K₂InMoF₆ in Pmmn | ML-r2SCAN+U | estimated E_gap 3.49 eV
V₂Ir₂Cu₉ in Imm2 | ML-r2SCAN meta-GGA | estimated E_gap 0.00 eV
SnVO₃F in Pnma | ML-r2SCAN+rVV10 | estimated E_gap 1.31 eV
PtAlSn in F-43m | ML-r2SCAN+rVV10 | estimated E_gap 0.00 eV
TmCo6Ge6 in P6/mmm | ML-r2SCAN meta-GGA (remark: 4f levels left out) | estimated E_gap 0.00 eV
Y₃In₃Rh₅ in I4/mcm | ML-r2SCAN meta-GGA | estimated E_gap 0.00 eV
Ba₂Zr₄Cu₂NiN₃ in P4/mmm | ML-r2SCAN meta-GGA | estimated E_gap 0.00 eV
Ag6Zn5Ru in Immm | ML-r2SCAN meta-GGA | estimated E_gap 0.00 eV